A fitted model's guesses for possibly hypothetical materials

[ML-r²SCAN with HSE06's shift] amorphous Al54Co26La20 oxide (remark: a learned potential made the glass; this method failed a lab check): predicted Tauc gap = 4.43 eV
[ML-r²SCAN with HSE06's shift] amorphous As41Se50Te9 (remark: a learned potential made the glass; this method failed a lab check): predicted Tauc gap = 1.33 eV
[ML-r²SCAN with HSE06's shift] Nb29Mg2.9O53.8N14.3 glass (remark: a learned potential made the glass; this method failed a lab check): predicted Tauc gap = 3.41 eV
[ML-r²SCAN with HSE06's shift] amorphous Sb17Ge17Si16Te50 (remark: a learned potential made the glass; this method failed a lab check): predicted Tauc gap = 0.69 eV